ML estimates for known or invented materials (not first-principles results):

Within ML-r²SCAN+rVV10, AlGa3N4(010) (Cm) [wurtzite (11-20)] grown on Ge(100) (Fd-3m) (remark: this method failed a lab check) is found to have a work of separation of 1.6 J m⁻².
IrF3(0001) (R-3c) grown on MoTe2(0001) (P63/mmc) was studied in ML-r²SCAN+rVV10 (remark: this method failed a lab check), where its work of separation equals 1.0 J m⁻².
Within ML-r²SCAN+rVV10, Te2O5(100) (P21) grown on Ni2B(110) (I4/mcm) (remark: this method failed a lab check) is found to have a work of separation of 2.5 J m⁻².
Fm-3m Al(100) on R-3c TeO3(01-12) was studied in ML-r²SCAN+rVV10 (remark: this method failed a lab check), where its work of separation equals 6.5 J m⁻².
I41/amd Mo2N(101) on F-43m InP(110) was studied in ML-r²SCAN+rVV10 (remark: this method failed a lab check), where its work of separation equals 3.2 J m⁻².
Within ML-r²SCAN+rVV10, BaTiO3(100) (P4mm) grown on ZrN(100) (Fm-3m) (remark: this method failed a lab check) is found to have a work of separation of 2.3 J m⁻².
TiSi2(010) (Fddd) grown on Mg2PN3(100) (Cmc21) was studied in ML-r²SCAN+rVV10 (remark: this method failed a lab check), where its work of separation equals 1.4 J m⁻².
CdCN2(11-20) (R-3m) grown on SrAu2O4(110) (I41/a) was studied in ML-r²SCAN+rVV10 (remark: this method failed a lab check), where its work of separation equals 1.5 J m⁻².
Within ML-r²SCAN+rVV10, Ru7B3(11-20) (P63mc) grown on Si(111) (Fd-3m), fit 3 (remark: this method failed a lab check) is found to have a work of separation of 4.1 J m⁻².
P21/m ZrS3(001) on Pmn21 Te2SO7(010) was studied in ML-r²SCAN+rVV10 (remark: this method failed a lab check), where its work of separation equals 0.2 J m⁻².
Within ML-r²SCAN+rVV10, GeF2(011) (P212121) grown on Tm2O2S(01-11) (P-3m1) (remark: this method failed a lab check) is found to have a work of separation of 0.8 J m⁻².
AlGaN2(010) (Pmc21) [wurtzite (10-10)] grown on Lu2SiO5(11-1) (C2/c) was studied in ML-r²SCAN+rVV10 (remark: this method failed a lab check), where its work of separation equals 1.7 J m⁻².